Neural-network predictions (not simulated directly).

We ran ML-r2SCAN meta-GGA on In2LaZr in P4/mmm and found that its bulk modulus of elasticity is 69 GPa.
When Co4Cu2MgO10Ti in R32 is calculated with ML-r²SCAN+U, the bulk modulus of elasticity is 200 GPa.
When InLiMnTe3 in Cm is calculated with ML-r²SCAN+rVV10, the bulk modulus of elasticity is 31 GPa.
When InN4Ni in P-1 is calculated with ML-r2SCAN meta-GGA, the bulk modulus of elasticity is 66 GPa.
When C9H10NGa12Tb in P-1 is calculated with ML-r²SCAN+rVV10, the bulk modulus of elasticity is 54 GPa.
We ran ML-r2SCAN meta-GGA on NaH5P2O6 in Cc and found that its bulk modulus of elasticity is 20 GPa.
When BiCa in C2/m is calculated with ML-r2SCAN meta-GGA, the bulk modulus of elasticity is 35 GPa.
When Au3C2Ga14N3W6 in Pn-3 is calculated with ML-r2SCAN meta-GGA, the bulk modulus of elasticity is 178 GPa.
We ran ML-r2SCAN meta-GGA on HfTi5 in P-62m and found that its bulk modulus of elasticity is 112 GPa.
When RbRe7Sb14O46 in P3m1 is calculated with ML-r2SCAN meta-GGA, the bulk modulus of elasticity is 28 GPa.
When Cl6CrF12 in R-3 is calculated with ML-r2SCAN meta-GGA, the bulk modulus of elasticity is 12 GPa.
When AlBaCu2SSe2 in C2 is calculated with ML-r2SCAN meta-GGA, the bulk modulus of elasticity is 47 GPa.